Estimated by a model fitted to DFT

a film of orthorhombic Ba3P4(110) on loellingite FeAs2(101) was studied in surrogate r²SCAN+rVV10, where its work of separation (WoS) equals 1.12 J m-2.